Compound	Space group	Method	Young's modulus [GPa]
SnAl6SbSe5S2	#25	ML-r2SCAN+rVV10	49
ZnBe3Se4	#6	ML-r²SCAN	115
C12H9BrClN3O3	#9	ML-r²SCAN	14
Ni4ScCa	#216	ML-r²SCAN	130
La6B4Au3IN6	#46	ML-r²SCAN	114
VNbSc2O6	#146	ML-r2SCAN+U	190
CoN	#166	ML-r²SCAN	288
Cr6BC3	#38	ML-r²SCAN	377
Zn3NbFe4	Pmmm	ML-r²SCAN	140
Ta2Si2Ni5	#164	ML-r²SCAN	286
FeNi2F7	#14	ML-r²SCAN	113
K2PuSbS4	P2/m	ML-r2SCAN+rVV10	64